Machine-learning estimates, not calculations

Compound & Symmetry & Case & Functional & Remark & Result \\
\hline
monoclinic HfO2 & P21/c & complex of a copper atom at an interstitial site and a Cu_i interstitial & ML-estimated HSE06 & - & complex binding energy, Cu_i(+1) + Cu_i(+2) → Cu_i–Cu_i(+3) -0.09 eV \\
β-Ga2O3 & - & Ga_i-Ga_i pair & estimated HSE06 & - & energy lowering upon pairing, Ga_i(+1) + Ga_i(+1) → Ga_i–Ga_i(+2) 0.38 eV \\
4H-SiC & - & Au on Si's site next to Ge on Si's site & ML-estimated HSE06 & shallow levels aren't counted & -1/-2 thermodynamic level below the CBM 1.22 eV \\
2H-AlN & - & Sn on the Al sublattice and Fe at an interstitial site on neighbouring sites & ML-estimated HSE06 & shallow levels aren't counted & charge transition level (+2/+1) below the conduction band minimum 3.01 eV \\
α-Al2O3 & - & +2 state of Cr on interstitial sites & estimated r2SCAN & - & hopping barrier for long-range diffusion 3.79 eV \\
diamond cubic Si & Fd-3m & first-neighbour pair formed by B occupying one Si site and a single As atom replacing Si & ML-estimated HSE06 & - & Fermi-level-dependent binding energy at mid-gap 0.37 eV \\
wurtzite GaN & P63mc & single Ge atom replacing Ga and the Zn-on-Ga substitution on neighbouring sites & ML-HSE06 & - & binding energy (positive if they attract) (Ge_Ga(+1) + Zn_Ga(-1) → Ge_Ga–Zn_Ga(0)) 0.52 eV \\
monoclinic ZrO2 & P21/c & Ba_Zr-Sr_Zr complex & ML-predicted HSE06 & shallow levels aren't counted & energy of the 0/-2 transition above the valence band top 1.59 eV \\